Surrogate-model predictions

Compound, Symmetry, System, Theory, Binding energy (positive if they attract) (Be_C(0) + Li_i(+1) → Be_C–Li_i(+1)) [eV]
C, Fd-3m, Li_i–Be_C, ML-HSE06, 2.17